Estimated by a model fitted to DFT

Q: What does estimated HSE06 give for a H atom at an interstitial site beside Y replacing a Zn atom in wurtzite ZnO (remark: shallow levels aren't counted)?
A: The E(+2/0) − E_VBM is 2.45 eV.

Task: estimate the ML-predicted HSE06 result for K on Ga's site next to interstitial H in wurtzite GaN (remark: shallow levels aren't counted).
Answer: transition level above valence band (+1/0) 0.67 eV

Q: What does ML-estimated HSE06 give for the 1NN complex of the C interstitial with the Ti_Ge substitutional defect in quartz-type GeO2?
A: The binding energy (positive if they attract) (between neutral defects) is 0.65 eV.

Q: What does surrogate HSE06 give for As at a site normally held by B immediately neighbouring the F_i defect in cubic BAs [F-43m] (remark: shallow levels aren't counted)?
A: The transition level above valence band (0/-1) is 1.63 eV.

Task: estimate the ML-predicted HSE06 result for the Ga_Si-Sb_Si complex in 4H-SiC.
Answer: fixed-charge binding energy (q = 0) 0.42 eV

Q: What does ML-predicted HSE06 give for Cu at a site normally held by Hf in the first coordination shell of Mg on the Hf sublattice in monoclinic HfO2?
A: The E_B (neutral) is 1.1 eV.

Q: What does ML-predicted HSE06 give for the N_Te substitutional defect immediately neighbouring Li at an interstitial site in zinc-blende CdTe?
A: The equilibrium binding energy at the valence band's top is 0.48 eV.

Task: estimate the ML-estimated HSE06 result for a complex of a Fe interstitial and a Ni interstitial in diamond cubic Si [Fd-3m] (remark: shallow levels aren't counted).
Answer: +1/0 level relative to the VBM 0.74 eV

Q: What does estimated HSE06 give for As substituting for O paired with Hf replacing an Al atom in α-Al2O3 (remark: shallow levels aren't counted)?
A: The ε(+6/+5) referenced to the valence band edge is 0.05 eV.

Q: What does ML-HSE06 give for interstitially diffusing S carrying total charge +2 in CaF2 [Fm-3m] (fluorite-type)?
A: The migration enthalpy is 1.53 eV.

Task: estimate the ML-predicted HSE06 result for the nearest-neighbour configuration of C on the Hf sublattice and Ti occupying one Hf site in HfZrO4 [Pc] (an ordered alloy) (remark: shallow levels aren't counted).
Answer: transition level above valence band (+3/+2) 0.58 eV

Q: What does surrogate HSE06 give for Ag on W's site next to a vacancy of Se in bulk 2H-WSe2 (remark: shallow levels aren't counted)?
A: The 0/-1 thermodynamic level below the CBM is 0.9 eV.

Task: estimate the ML-HSE06 result for Zr in interstitial configuration [+4] in WS2 [P63/mmc] (bulk 2H).
Answer: rate-limiting migration barrier 1.58 eV

Task: estimate the ML-r2SCAN result for Te migration by the vacancy mechanism in Ga2O3 [C2/m] (β-phase, on O's site, paired with a vacancy of O, charge +2).
Answer: migration barrier 2.84 eV

Task: estimate the ML-predicted HSE06 result for the nearest-neighbour configuration of the Hf-on-Si substitution and the Na_i defect in β-Si3N4 (remark: shallow levels aren't counted).
Answer: -1/-2 level relative to the VBM 5.56 eV

Task: estimate the ML-estimated HSE06 result for a complex of a N_P substitution and strontium in place of one gallium atom in zinc-blende GaP.
Answer: complex binding energy for total charge -1 0.84 eV

Q: What does ML-r2SCAN give for W_i with charge +1 in zinc-blende GaAs?
A: The diffusion barrier is 1.07 eV.

Q: What does ML-predicted HSE06 give for a complex of the Li-on-In substitution and Mg at a site normally held by In at nearest-neighbour separation in zinc-blende InP [F-43m]?
A: The charge-conserving binding energy for Li_In(0) + Mg_In(-1) → Li_In–Mg_In(-1) is 0.2 eV.

Q: What does surrogate HSE06 give for the Ta_Zr substitutional defect paired with Ti on the Zr sublattice at nearest-neighbour distance in monoclinic ZrO2 (remark: shallow levels aren't counted)?
A: The +1/0 level, VBM-referenced is 3.51 eV.

Q: What does ML-HSE06 give for the Hf_Ga-Zn_Ga complex in zinc-blende GaSb?
A: The defect-pair binding energy for Hf_Ga(+1) + Zn_Ga(-1) → Hf_Ga–Zn_Ga(0) is 0.25 eV.

Task: estimate the ML-estimated HSE06 result for the interstitial Nb atom, q = +2 in bixbyite In2O3.
Answer: activation energy for migration 1.76 eV

Q: What does ML-HSE06 hybrid DFT give for a defect pair of a Li interstitial defect and a vanadium interstitial defect in α-quartz SiO2 [P3_221] (remark: shallow levels aren't counted)?
A: The E(+2/+1) - E_VBM is 4.16 eV.

Task: estimate the ML-predicted HSE06 result for Li substituting for Al with substitutional Li on the Al site as its nearest neighbour in rhombohedral LaAlO3 (remark: shallow levels aren't counted).
Answer: -3/-4 ionization level above the VBM 1.54 eV

Task: estimate the surrogate HSE06 result for C on O's site next to In on Mg's site in rock-salt MgO (remark: shallow levels aren't counted).
Answer: transition level above valence band (+5/+3) 1.17 eV